Machine-learning estimates, not calculations

We ran ML-estimated HSE06 on the first-neighbour pair formed by the Hf vacancy and a single Cr interstitial in polar orthorhombic HfO2 and found that its binding energy (positive if they attract) (v_Hf(-4) + Cr_i(-2) → v_Hf–Cr_i(-6)) is -0.11 eV. When interstitial Li paired with Ca substituting for Al at nearest-neighbour distance in theta-Al2O3 (space group C2/m) is calculated with surrogate HSE06, the binding energy of the complex formed via Ca_Al(-1) + Li_i(+1) → Ca_Al–Li_i(0) is 0.75 eV. When Zn on Hf's site next to a vacancy of Zr in HfZrO4 (space group Pc) (an ordered alloy) is calculated with estimated HSE06, the binding energy (positive if they attract) (Zn_Hf(0) + v_Zr(0) → Zn_Hf–v_Zr(0)) is 1.35 eV. When interstitial nitrogen beside carbon replacing an aluminum atom in wurtzite AlN is calculated with ML-estimated HSE06, the binding energy for E_F pinned at mid-gap is 3.46 eV. We ran surrogate HSE06 on substitutional O on the P site adjacent to the C_Ga substitutional defect in zinc-blende GaP and found that its fixed-charge binding energy (q = -1) is 1.63 eV. We ran ML-predicted HSE06 on Al on B's site next to In on B's site in bulk hexagonal BN and found that its stabilization energy of the pair in Al_B(0) + In_B(0) → Al_B–In_B(0) is 0.05 eV. We ran surrogate HSE06 on Mg on W's site next to a vacancy of S in tungstenite (WS2) (space group P63/mmc) and found that its pair binding energy for a Fermi level at the conduction band's bottom is 0.2 eV. We ran ML-predicted HSE06 on the first-neighbour pair formed by one Mg atom in place of a host Zn atom and a single La atom replacing In in InGaZnO4 (space group P2/m) (an ordered alloy) and found that its binding energy at E_F = the valence band's top is 0.02 eV.